Machine-learning estimates, not calculations

[ML-estimated HSE] 4H-silicon carbide in P63mc, #186, S-Se pair (S_C–Se_C): pairing energy (positive means attraction) for (S_C-Se_C) (q = +4) from S_C (q = +2) + Se_C (q = +2) = -1.77 eV
[surrogate HSE] ZB indium phosphide, complex formed by an interstitial Cu atom and an interstitial vanadium atom: pairing energy (positive means attraction) for neutral defects = 0.41 eV
[ML-estimated HSE] alpha-quartz silica, Li-Li pair (Li_Si–Li_i) (remark: shallow levels aren't counted): (-1/-2) thermodynamic transition level above the valence band edge = 3.83 eV
[ML-predicted HSE] InGaZnO4 in P2/m, B on In's site next to Si on Ga's site, an ordered alloy: pairing energy (positive means attraction) for (B_In-Si_Ga) (q = +1) from B_In (q = 0) + Si_Ga (q = +1) = 0.17 eV
[surrogate HSE] 2H-molybdenum disulfide in P63/mmc, #194, Ni-Sc pair (Ni_Mo–Sc_Mo) (remark: shallow levels aren't counted): (0/-1) thermodynamic transition level below the conduction band edge = 1.4 eV
[estimated HSE] cubic yttrium oxide in Ia-3, #206, Ca-Fe pair (Ca_Y–Fe_Y) (remark: shallow levels aren't counted): (+2/+1) thermodynamic transition level above the valence band edge = 0.31 eV
[ML-estimated r²SCAN] monoclinic alumina (Al2O3) in C2/m, #12, interstitial Nb diffusion, θ-phase, doubly positive: migration barrier = 1.34 eV
[surrogate HSE] wurtzite GaN in P63mc, vacancy of N next to a vacancy of N (remark: shallow levels aren't counted): (+4/+2) thermodynamic transition level above the valence band edge = 0.1 eV
[ML-estimated HSE] baddeleyite-type hafnium oxide, As-N pair (As_Hf–N_O): pairing energy (positive means attraction) for (As_Hf-N_O) (q = 0) from As_Hf (q = +1) + N_O (q = -1) = 1.21 eV
[ML-predicted HSE] cubic diamond (carbon), Ge-Hf pair (Ge_C–Hf_C): pairing energy (positive means attraction) for neutral defects = -2.15 eV
[ML-predicted HSE] β-gallium oxide in C2/m, #12, Lu-N pair (Lu_Ga–N_O) (remark: shallow levels aren't counted): (+1/0) thermodynamic transition level above the valence band edge = 1.74 eV
[ML-predicted HSE] orthorhombic disilicon dinitride oxide (Si2N2O) in Cmc21, #36, Ca-P pair (Ca_Si–P_Si): pairing energy (positive means attraction) for (Ca_Si-P_Si) (q = +1) from Ca_Si (q = 0) + P_Si (q = +1) = 0.92 eV